Within ML-r2SCAN meta-GGA, ordered ScMg1.5Zn0.5Ir (Cm) is found to have a universal anisotropy index of 2.14.
Y2MnN3 (Immm) was studied in ML-r2SCAN meta-GGA, where its universal anisotropy index equals 0.175.
La3Ni2O7 (I4/mmm) was studied in ML-r²SCAN+U, where its universal anisotropy index equals 0.108.
Within ML-r2SCAN meta-GGA, SrGaGePdRh (I-4m2) is found to have a universal anisotropy index of 0.67.
Within ML-r2SCAN meta-GGA, AlZnInNi2 (P4mm) is found to have a universal anisotropy index of 1.42.
Ca2Sc4ZnCr3 (P4/mmm) was studied in ML-r2SCAN meta-GGA, where its universal anisotropy index equals 0.46.
Within ML-r2SCAN meta-GGA, BaZn2Cu6 (P4/mmm) is found to have a universal anisotropy index of 3.5.
Ba2Cd4AlNb3 (P-1) was studied in ML-r2SCAN meta-GGA, where its universal anisotropy index equals 1.56.
Zn6Bi32Ru3RhAu2 (C2/m) was studied in ML-r2SCAN meta-GGA, where its universal anisotropy index equals 1.04.
HgNi4S8 (R-3m) was studied in ML-r2SCAN meta-GGA, where its universal anisotropy index equals 4.1.
Within ML-r²SCAN+U, Na14Mn2O9 (P-3) is found to have a universal anisotropy index of 0.067.
Within ML-r2SCAN meta-GGA, PdAuSb (Cmcm) is found to have a universal anisotropy index of 2.03.
Within ML-r2SCAN meta-GGA, ZnCO3 (R-3c) is found to have a universal anisotropy index of 0.85.
Within ML-r2SCAN meta-GGA, MgCuZn2 (I-42m) is found to have a universal anisotropy index of 1.38.
Zr7Pt5Pb4Au3 (P21/m) was studied in ML-r2SCAN meta-GGA, where its universal anisotropy index equals 0.46.
Within ML-r2SCAN meta-GGA, FeIr4Al5 (P4/mmm) is found to have a universal anisotropy index of 0.044.